{"formula": "P-6m2 TaN(10-10) on Pnma Sr3SiO(010)", "xc": "ML-r2SCAN+rVV10 with HSE06 band edges", "remark": "this method failed a lab check", "hole barrier [eV]": -0.19}
{"formula": "Pt2B (0001)/MgTiO3 (0001) Schottky contact", "xc": "ML-r2SCAN+rVV10 with HSE06 band edges", "remark": "this method failed a lab check", "hole barrier [eV]": 3.33}
{"formula": "ZrN (100)/Sr2Sn (100) Schottky contact, coincidence cell 2", "xc": "ML-r2SCAN+rVV10 with HSE06 band edges", "remark": "this method failed a lab check", "hole barrier [eV]": 0.41}
{"formula": "CuMnAs (110)/Ga4GeO8 (20-1) Schottky contact", "xc": "ML-r2SCAN+rVV10 with HSE06 band edges", "remark": "this method failed a lab check", "hole barrier [eV]": 4.27}
{"formula": "Pbcn Mo2C(010) on Pmc21 ScAlN2(110) [wurtzite (10-10)]", "xc": "ML-r2SCAN+rVV10 with HSE06 band edges", "remark": "this method failed a lab check", "hole barrier [eV]": 2.56}
{"formula": "TiN (100)/SrTiO3 (110) Schottky contact", "xc": "ML-r2SCAN+rVV10 with HSE06 band edges", "remark": "this method failed a lab check", "hole barrier [eV]": 3.26}
{"formula": "Nb5Se4 (110)/Ca3PN (100) Schottky contact", "xc": "ML-r2SCAN+rVV10 with HSE06 band edges", "remark": "this method failed a lab check", "hole barrier [eV]": 0.45}
{"formula": "Nb4AlC3 (0001)/SrGd2O4 (100) Schottky contact", "xc": "ML-r2SCAN+rVV10 with HSE06 band edges", "remark": "this method failed a lab check; 4f levels left out", "hole barrier [eV]": 3.37}